Compound; Symmetry; Method; Remark; Result
LiInSnSe4; Pmn21, No. 31; ML-r2SCAN+rVV10; -; energy of formation -0.73 eV/atom
Rb2PtAs2; Cmcm; ML-r2SCAN+rVV10; -; static permittivity 11.8
Ni3PtAu4; P4/mmm, No. 123; ML-DFT-r2SCAN; -; phonon-limited resistivity at 300 K 8.9 μΩ cm
amorphous Si0.82Nb0.18O1.393N0.464; -; ML-r2SCAN+rVV10; a learned potential made the glass; density 2.96 g/cm³